These calculated values have been blurred a little, so none is exact

Within approximate HSE, Ta_i diffusion in orthorhombic yttrium(III) fluoride (q = +5) (remark: The lowest form's or the saddle's largest moves, in the smaller cell and then in HSE06, add up to over 0.8 Å, so HSE06's value is less sure) is found to have a migration barrier E_m in the [0 1 0] direction of 1.95 eV.